Surrogate-model predictions for real and hypothetical materials (not simulated directly):

Task: estimate the ML-r2SCAN+rVV10 and r2SCAN result for LaAs₈Se₁₄S (space group Pbam).
Answer: Fröhlich α (holes) 1.39

Q: What does ML-r2SCAN give for YAl₂P₂ (yttrium aluminum phosphide) (space group P3̄m1)?
A: The density of states at the Fermi energy is 0.294 per eV per atom.